ML-r²SCAN predicts that rhombohedral Na3NiS2 in #167 (at T = 300 K) has a percentage of κ_lat carried by phonon coherences of 13.3.
ML-r²SCAN predicts that rhombohedral Na2Ti(IO3)6 in #148 has a bulk modulus of elasticity of 30 GPa.